Estimates, from a fitted model

Table. ML-estimated bulk modulus [GPa].
V5N6: 265
SnY: 69
YP12Pt4: 167
InTi4Se8: 50
TmFe4Ag: 120
HfGeSe4: 40.4
Mg0.04Mn0.96Cr2O4: 200
NI3: 8.4
LiFeCl4 [P212121]: 18.7
NiAl2H8: 34.2
KCaF3: 50
Be12Sc: 114
Ca2SbF7: 49.0
Y3Al2Pt2: 100
SiRh3 [#62]: 247
KVBAs2HO9: 43.2